Q: What does ML-DFT (r2SCAN) give for HfZrVN<sub>3</sub> (hafnium zirconium vanadium nitride) in P3m1, trigonal?
A: The modulus of rigidity (G) is 159 GPa.

Q: What does ML-DFT (r2SCAN) give for Co<sub>4</sub>Ga<sub>6</sub>CdV<sub>9</sub>Nb<sub>3</sub> in Cmm2, orthorhombic?
A: The modulus of rigidity (G) is 76 GPa.

Q: What does ML-DFT (r2SCAN) give for BaAl3InFe5Au2 in Pmn21?
A: The modulus of rigidity (G) is 37.4 GPa.

Q: What does ML-DFT (r2SCAN) give for intermetallic Mg<sub>15</sub>Cr in P-6m2, hexagonal?
A: The modulus of rigidity (G) is 23.3 GPa.